Estimates, from a fitted model

Columns: ML-estimated thermal conductivity k [W/(m K)]; ML-estimated melting point [K]; ML-estimated modulus of compression [GPa]; ML-estimated Debye temperature [K]; ML-estimated highest optical phonon frequency [meV]
Cu3NbS3.93Se0.07: 3.82, 1416, 43.1, 289, 53.5
Zr$_{0.95}$Ti$_{0.05}$CoSb: 13.7, 1910, 134, 392, 32.2
La$_3$FeInSe$_7$: 0.93, 1520, 51, 211, 30.7
DyFe11As: 11.8, 1517, 132, 377, 43.4
CsAg$_5$S$_3$: 0.228, 1042, 39.2, 164, 35.6
BaIn$_2$GeS$_6$: 0.82, 1267, 38.2, 237, 51.4
KZrO$_2$: 28.0, 1988, 109, 462, 66.9
Ta$_4$PtSe$_8$: 1.93, 1627, 85, 207, 33.9
RbMgI$_3$ (space group P6$_3$/mmc, no. 194): 0.52, 741, 14.2, 122, 31.0
CsMgSb: 2.25, 1189, 19.9, 184, 31.2
B$_2$Si$_2$O$_7$: 8.4, 1220, 80, 703, 173
Hf6Cd9HgS22: 1.12, 1373, 69, 225, 45.5
Ti$_2$FeS$_5$: 1.89, 1408, 65, 375, 49.5
Sc$_{0.3}$Yb$_{1.7}$Ge$_2$O$_7$ (space group C2/m, no. 12): 3.73, 1980, 148, 450, 111
KDyTi$_2$O$_6$: 2.49, 1930, 169, 556, 102
KZnBi: 2.11, 911, 26.3, 171, 21.2
Bi$_3$Pd: 10.9, 672, 54, 129, 17.1
VCuBiO: 5.0, 1224, 83, 187, 57.2
Zn$_{0.16}$Mn$_{0.84}$Se$_3$P: 4.03, 1048, 32.7, 194, 61.8
LiCdF$_3$: 2.58, 1099, 69, 361, 61.7
MnNiAs: 7.7, 1181, 99, 295, 34.2
B$_2$BiC$_3$ClO$_{10}$: 2.12, 867, 39.8, 326, 230
CrFe$_2$O$_6$: 5.4, 1183, 81, 436, 118
Cu$_{0.385}$Cr$_{0.165}$Ag$_{0.4}$InTe$_2$: 1.13, 965, 36.9, 166, 26.5